Surrogate-model predictions

[surrogate r²SCAN+rVV10] film of Bi₂Al₄O₉(010) [Pbam] on YFeO₃(001) [Pnma]: interfacial work of separation = 0.93 J/m2
[surrogate r²SCAN+rVV10] P-3m1 AgScSe2(10-10) on Fm-3m Na2S(111): interfacial work of separation = 0.33 J/m2
[surrogate r²SCAN+rVV10] film of BaPd(010) [Cmcm] on Ni₃P(110) [I-4]: interfacial work of separation = 1.59 J/m2
[surrogate r²SCAN+rVV10] film of InP(100) [F-43m] on Li₃TaO₄(001) [C2/c]: interfacial work of separation = 0.91 J/m2
[surrogate r²SCAN+rVV10] W(110)/monoclinic tungsten trioxide-structured WO₃(010) interface (remark: this method failed a lab check: a work of adhesion's change between two substrates): interfacial work of separation = 1.86 J/m2
[surrogate r²SCAN+rVV10] Pm-3m PbTiO3(100) on Pa-3 PtP2(100): interfacial work of separation = 1.33 J/m2
[surrogate r²SCAN+rVV10] film of CoSi₂(110) [Fm-3m] on Bi₂Ir₂O₇(110) [Fd-3m]: interfacial work of separation = 3.01 J/m2
[surrogate r²SCAN+rVV10] film of Ir₃Si(101) [I4/mcm] on PbO(100) [Pbcm] (remark: this method failed a lab check: work of separation): interfacial work of separation = 1.08 J/m2
[surrogate r²SCAN+rVV10] film of NdPO₄(001) [P2₁/c] on Rb₂PtCl₆(110) [Fm-3m]: interfacial work of separation = 0.25 J/m2
[surrogate r²SCAN+rVV10] film of C(0001) [P6₃/mmc] on YCo₅(0001) [P6/mmm]: interfacial work of separation = 1.13 J/m2
[surrogate r²SCAN+rVV10] film of Sb(01-15) [R-3m] on Re(10-10) [P6₃/mmc]: interfacial work of separation = 2.4 J/m2
[surrogate r²SCAN+rVV10] film of TiSe₂(0001) [P-3m1] on Ba₃Nb₂O₈(0001) [R-3m] (remark: this method failed a lab check: work of separation): interfacial work of separation = 0.35 J/m2